Estimates, from a fitted model

For each compound: ML-estimated compression modulus [GPa]; ML-estimated Debye characteristic temperature [K]
LaFeSiAg$_2$S$_6$ = 56 253
NdFeAsO0.92F0.08 = 100 317
Cu$_{19}$Mn = 140 339
Ti$_2$CaSi = 71 386
Co$_3$Te$_4$ = 73 260
Se$_2$As$_7$ = 30 212
Gd$_2$Ge$_2$Se$_7$ (Fd$\bar{3}$m) = 47 206
Ru0.97Fe0.03 = 320 537
CdFH = 40 239
BGe$_3$NaO$_{17}$Tl$_6$ = 100 293
AgSb$_{0.95}$Ta$_{0.05}$Te$_2$ = 45 171
Ga6S = 57 278
HoNiAg$_2$F$_7$ = 72 261
Cu$_3$Al = 130 334
TlAlTe2 = 23 153
Mg$_3$Sm$_4$Li$_3$As$_3$O$_{18}$ = 120 497
Pt$_2$Ag$_6$S$_7$ = 55 168
Pd$_7$B$_3$ (P6$_3$mc) = 200 297
MoAl$_2$Ba$_3$O$_9$ = 110 427
P$_{0.78}$N$_{0.22}$ = 41 376
RhMg$_2$ = 73 347
AlNaGe$_2$ = 41 276
TbCeS$_3$ = 80 286
Pd$_3$LiF$_7$ = 67 283